Estimated by a model fitted to DFT

crystal  theory  remark  W_sep [J m-2]
LaZn (100) on top of ZnFe2O4 (100)  estimated r2SCAN+rVV10  this method failed a lab check: work of separation  3.78
MoGe2 (001) on top of RuSi (100)  estimated r2SCAN+rVV10  this method failed a lab check: work of separation  3.58
Ti2C (110) on top of B6P (10-11)  estimated r2SCAN+rVV10  this method failed a lab check: work of separation  4.34
PtSb (10-10) on top of Th (111)  estimated r2SCAN+rVV10  -  2.55